ML-r2SCAN predicts that LaZnTa (No. 44) has an interband ε2 (1 eV) of 44.1.
ML-r2SCAN gives Y6Ge3O2S (No. 12) an interband ε2 (1 eV) of 13.9.
ML-r2SCAN gives Fe2Ru4AlSi (No. 166) an interband ε2 (1 eV) of 22.6.
ML-r2SCAN predicts that CaLi2Te4 (Fd-3m) has an interband ε2 (1 eV) of 4.41.
ML-r2SCAN predicts that TaSc3Ru4 (R-3m) has an interband ε2 (1 eV) of 7.0.
ML-r2SCAN predicts that PdRu2Zn (No. 119) has an interband ε2 (1 eV) of 65.
ML-r2SCAN predicts that Sc6P3Cu2S (P-3m1) has an interband ε2 (1 eV) of 18.7.
ML-r2SCAN predicts that Nb5Co4 (P63/mcm) has an interband ε2 (1 eV) of 54.9.